{"formula": "TaSi₂(10-10) on top of ZnO(10-10)", "xc": "ML-r²SCAN+rVV10 with HSE06 band edges", "remark": "this method failed a lab check", "electron barrier [eV]": -0.11}
{"formula": "orthorhombic P (elemental phosphorus)", "sg": "Cmce, #64", "case": "dilute solid solution of silicon", "xc": "ML-r²SCAN+rVV10", "heat of solution from its element [eV]": 0.72}
{"formula": "K3PaPu2Se6", "sg": "C2/m", "xc": "ML-r²SCAN+rVV10", "predicted band gap [eV]": 0.00}
{"formula": "Co₂FeAl(110)/Tm₂O₂S(0001) interface", "xc": "ML-r²SCAN+rVV10", "remark": "this method failed a lab check", "work of separation [J/m²]": 1.24}